Machine-learning estimates, not calculations

When the MoO3(100) [Pnma]/Li2AgSb(110) [F-43m] interface is calculated with ML-r2SCAN+rVV10, the work of separation W_sep is 1.19 J/m².
We ran ML-r2SCAN+rVV10 on the AlF3(10-11) [R-3c]/Cr2O3(0001) [R-3c] interface and found that its work of separation W_sep is 1.21 J/m².
We ran ML-r2SCAN+rVV10 on R-3m Ti5Al2C3(0001) on R-3m KPrO2(10-14) (remark: this method failed a lab check: work of separation) and found that its work of separation W_sep is 0.93 J/m².
We ran ML-r2SCAN+rVV10 on Fdd2 Sr3P4(110) on F-43m VFeSb(100) and found that its work of separation W_sep is 1.81 J/m².
We ran ML-r2SCAN+rVV10 on the WP2(021) [Cmc2_1]/GeO2(110) [P4_2/mnm] interface (remark: this method failed a lab check: work of separation) and found that its work of separation W_sep is 0.74 J/m².
We ran ML-r2SCAN+rVV10 on the Zr5Ge3(10-10) [P6_3/mcm]/GaAs(110) [F-43m] interface (remark: this method failed a lab check: work of separation) and found that its work of separation W_sep is 2.43 J/m².
We ran ML-r2SCAN+rVV10 on the Al(100) [Fm-3m]/IrO2(101) [P4_2/mnm] interface and found that its work of separation W_sep is 4.5 J/m².
When the YPt3(100) [Pm-3m]/TaC(100) [Fm-3m] interface is calculated with ML-r2SCAN+rVV10, the work of separation W_sep is 3.2 J/m².
We ran ML-r2SCAN+rVV10 on the BiInO3(010) [Pna2_1]/RbAu(110) [Pm-3m] interface and found that its work of separation W_sep is 0.83 J/m².
We ran ML-r2SCAN+rVV10 on the ZrB2(0001) [P6/mmm]/Ni2In3(10-10) [P-3m1] interface and found that its work of separation W_sep is 3.52 J/m².
When Fm-3m KCl(110) on Fm-3m PbSe(100) is calculated with ML-r2SCAN+rVV10, the work of separation W_sep is 0.34 J/m².
When the WN(10-12) [P-6m2]/PdSe2(001) [Pbca] interface is calculated with ML-r2SCAN+rVV10 (remark: this method failed a lab check: work of separation), the work of separation W_sep is 2.77 J/m².
We ran ML-r2SCAN+rVV10 on the Ta2N(11-2-1) [P-31m]/WSi2(101) [I4/mmm] interface and found that its work of separation W_sep is 3.56 J/m².
We ran ML-r2SCAN+rVV10 on the ZnTe(110) [F-43m]/KI(110) [Fm-3m] interface and found that its work of separation W_sep is 0.2 J/m².
When the Ni(001)/Mo-terminated Mo2B(001) (CuAl2 structure) interface is calculated with ML-r2SCAN+rVV10 (remark: this method has passed no lab check, and failed one on pairs that react), the work of separation W_sep is 4.84 J/m².
When F-43m ThNiSn(110) on Pnma SrSnO3(001) is calculated with ML-r2SCAN+rVV10, the work of separation W_sep is 2.46 J/m².
When P-3m1 Sb2Te(0001) on P42/mnm TaO2(100) is calculated with ML-r2SCAN+rVV10, the work of separation W_sep is 0.26 J/m².
We ran ML-r2SCAN+rVV10 on the Fe(110)/InTaO4(010) (wolframite structure) interface (remark: this method failed a lab check: a work of adhesion's change between two substrates) and found that its work of separation W_sep is 2.04 J/m².
When the Ti5Al2C3(0001) [R-3m]/BiCuS2(001) [Pnma] interface is calculated with ML-r2SCAN+rVV10 (remark: this method failed a lab check: work of separation), the work of separation W_sep is 3.47 J/m².
When Im-3m Na(111) on Fm-3m Al(111) is calculated with ML-r2SCAN+rVV10, the work of separation W_sep is 0.8 J/m².
When the Ir3Ge7(100) [Im-3m]/Ti8C5(01-12) [R-3m] interface is calculated with ML-r2SCAN+rVV10, the work of separation W_sep is 3.11 J/m².
When Pnnm CrB4(001) on P6322 Ni3N(0001) is calculated with ML-r2SCAN+rVV10, the work of separation W_sep is 5.2 J/m².
When the Pd7Se4(100) [P2_12_12]/TiAl3(112) [I4/mmm] interface is calculated with ML-r2SCAN+rVV10, the work of separation W_sep is 3.1 J/m².
We ran ML-r2SCAN+rVV10 on the Mo3B2(110) [P4/mbm]/Ru(10-11) [P6_3/mmc] interface and found that its work of separation W_sep is 6.12 J/m².
We ran ML-r2SCAN+rVV10 on the Nb2GaC(10-10) [P6_3/mmc]/YVO4(100) [I4_1/amd] interface (remark: this method failed a lab check: work of separation) and found that its work of separation W_sep is 0.79 J/m².
We ran ML-r2SCAN+rVV10 on the HfSiO4(101) [I4_1/amd]/AgI(110) [F-43m] interface and found that its work of separation W_sep is 0.57 J/m².
When the VTc(110) [Pm-3m]/AgBr(100) [Fm-3m] interface is calculated with ML-r2SCAN+rVV10 (remark: this method failed a lab check: work of separation), the work of separation W_sep is 1.72 J/m².
When the ThTe(110) [Pm-3m]/AgInSe2(101) [I-42d] interface is calculated with ML-r2SCAN+rVV10 (remark: this method failed a lab check: work of separation), the work of separation W_sep is 1.42 J/m².
When Cmcm AgCuS(010) on Cmc21 SrBi2Ta2O9(100) is calculated with ML-r2SCAN+rVV10, the work of separation W_sep is 0.75 J/m².
We ran ML-r2SCAN+rVV10 on the FePt(100) [P4/mmm]/Y2BiO2(101) [I4/mmm] interface and found that its work of separation W_sep is 2.2 J/m².
When the NbIr(110) [P4/mmm]/HoRh(110) [Pm-3m] interface is calculated with ML-r2SCAN+rVV10, the work of separation W_sep is 3.7 J/m².
When the Pt(111)/SrHfO3(001) (orthorhombic perovskite structure) interface is calculated with ML-r2SCAN+rVV10 (remark: this method failed a lab check: a work of adhesion's change between two substrates), the work of separation W_sep is 1.47 J/m².